Estimated by a model fitted to DFT

With surrogate HSE06, we obtain for Mn on Al's site next to a vacancy of N in wurtzite AlN a pair binding energy (Mn_Al(-1) + v_N(0) → Mn_Al–v_N(-1)) of 1.42 eV.
Calculations on the Na_Al-V_Al pair in alpha-Al2O3 (R-3c) with surrogate HSE06 yield a pair binding energy (Na_Al(-2) + v_Al(-3) → Na_Al–v_Al(-5)) of -1.63 eV.
Calculations on N on Ga's site next to Sc on Ga's site in wurtzite GaN with ML-predicted HSE06 yield a neutral binding energy of 0.51 eV.
With estimated HSE06, we obtain for W in place of one Zr atom paired with Y in place of one Zr atom in monoclinic ZrO2 (P21/c) a binding energy, neutral complex from neutral partners of 3.36 eV.
Calculations on Ge on Si's site next to I on C's site in zinc-blende SiC with surrogate HSE06 yield a binding energy (positive if they attract) (Ge_Si(0) + I_C(+1) → Ge_Si–I_C(+1)) of -0.03 eV.
With ML-HSE06, we obtain for Mo occupying one Si site and a single Se atom replacing Si side by side in diamond cubic Si a binding energy (attraction positive) for Mo_Si(+1) + Se_Si(+1) → Mo_Si–Se_Si(+2) of 1.05 eV.
With surrogate HSE06, we obtain for P substituting for Ga beside a Be_Ga substitution in In0.5Ga0.5As, with In and Ga in alternate (001) planes (the real alloy is mostly random) a binding energy in the neutral charge state of 0.94 eV.
With estimated HSE06, we obtain for calcium in place of one hafnium atom paired with cadmium at a hafnium site in m-HfO2 a Fermi-level-dependent binding energy at the host's own trapped hole's level of 0.6 eV.
With estimated HSE06, we obtain for the Ag_La-Nb_La pair in hexagonal La2O3 a binding energy of the complex formed via Ag_La(-2) + Nb_La(+1) → Ag_La–Nb_La(-1) of 0.55 eV.
With surrogate hybrid DFT (HSE06), we obtain for a Cu interstitial adjacent to a vanadium interstitial in alpha-quartz silicon dioxide a binding energy (positive if they attract) (between neutral defects) of 2.79 eV.
With ML-HSE06, we obtain for As in place of one In atom next to Re at an In site in crystalline InGaZnO4, with Ga and Zn ordered in rows a binding energy (attraction positive) for As_In(+1) + Re_In(+1) → As_In–Re_In(+2) of 0.2 eV.
With ML-predicted HSE06, we obtain for C on As's site next to Mg on B's site in cubic BAs a binding energy (positive if they attract) (C_As(-1) + Mg_B(-1) → C_As–Mg_B(-2)) of 0.2 eV.
Calculations on the F interstitial in the first coordination shell of As substituting for C in C (Fd-3m) with ML-estimated HSE06 yield a complex binding energy with E_F at the valence band's top of 0.89 eV.
Calculations on Sb substituting for Sn and Li substituting for Sn side by side in rutile SnO2 with estimated HSE06 yield a binding energy evaluated at mid-gap of 1.16 eV.
With ML-estimated HSE06, we obtain for interstitial Ni next to interstitial O in β-Ga2O3 a binding energy (Fermi level at mid-gap) of 0.3 eV.
With ML-estimated HSE06, we obtain for Be on Hf's site next to O on Hf's site in HfZrO4 (Pc) (an ordered alloy) a binding energy of the -4 complex of 0.3 eV.
Calculations on Y occupying one Mo site adjacent to an interstitial H atom in 2H-MoS2 (P63/mmc) with ML-estimated HSE06 yield a neutral-state association energy of 1.8 eV.
Calculations on the first-neighbour pair formed by P at a site normally held by O and Cl on the O sublattice in B4 ZnO with ML-estimated HSE06 yield a binding energy (positive if they attract) (Cl_O(+1) + P_O(-1) → Cl_O–P_O(0)) of 0.46 eV.
With surrogate HSE06, we obtain for the O interstitial paired with Zr occupying one Si site at nearest-neighbour distance in HfSiO4 (I41/amd) a binding energy with pair and constituents neutral of 0.61 eV.
Calculations on the C_O-Be_i pair in bixbyite In2O3 with estimated HSE06 yield a pair binding energy at total charge +4 of -0.91 eV.
With ML-HSE06, we obtain for Na on Ge's site next to P on O's site in alpha-quartz GeO2 (P3121) a pair binding energy at total charge -2 of 3.05 eV.
Calculations on Br at a N site paired with substitutional Cd on the B sublattice in BN (F-43m) with estimated HSE06 yield a binding energy of the pair in charge state -1 of 0.9 eV.
Calculations on an extra K atom between lattice sites directly beside Na on the Ga sublattice in zinc-blende GaP with ML-HSE06 yield an energy gain upon Na_Ga(-1) + K_i(+1) → Na_Ga–K_i(0) of 0.72 eV.
With surrogate HSE06, we obtain for the Be_Y-Li_i complex in bixbyite Y2O3 an energy gain upon Be_Y(0) + Li_i(+1) → Be_Y–Li_i(+1) of 0.83 eV.
Calculations on Cu in place of one Ga atom paired with a Sc_Ga substitution in zinc-blende GaSb with ML-HSE06 yield a binding energy for E_F pinned at the valence band's top of 0.07 eV.
With surrogate HSE06, we obtain for arsenic in place of one silicon atom paired with a carbon atom at an interstitial site in zinc-blende SiGe (F-43m) (an ordered alloy) a complex binding energy for total charge +1 of 0.24 eV.
Calculations on a single Si atom replacing Ge paired with Pt on the Ge sublattice at nearest-neighbour distance in germanium with surrogate HSE06 yield a Fermi-level-dependent binding energy at mid-gap of 0.05 eV.
Calculations on the Ag-on-Ga substitution adjacent to Ag at a site normally held by Ga in zinc-blende GaAs (F-43m) with ML-predicted HSE06 yield a binding energy (positive if they attract) (Ag_Ga(0) + Ag_Ga(0) → Ag_Ga–Ag_Ga(0)) of 0.3 eV.
With ML-HSE06, we obtain for Na occupying one Zn site paired with the N_i defect at nearest-neighbour distance in zinc-blende ZnSe a binding energy of the pair in charge state -2 of -0.27 eV.
With ML-HSE06, we obtain for the nearest-neighbour configuration of Cu at a site normally held by La and Si on the La sublattice in rhombohedral LaAlO3 a binding energy (positive if they attract) (Cu_La(0) + Si_La(+1) → Cu_La–Si_La(+1)) of 0.81 eV.